Surrogate-model predictions

With ML-predicted r²SCAN, we obtain for interstitial Br diffusion in polar orthorhombic HfO2 (q = +3) a migration barrier of 1.52 eV.
Calculations on vacancy-mediated Hf diffusion on the C sublattice in 3C-SiC (q = -1) with surrogate r²SCAN yield a migration barrier of 4.93 eV.